# Predictions of a model fitted to DFT for possibly hypothetical materials (not simulated directly)

Task: estimate the ML-r2SCAN+rVV10 result for a GeS(100)/4H SiC(112̄0) stack (remark: this method failed a lab check).
Answer: work of separation 1.45 J/m²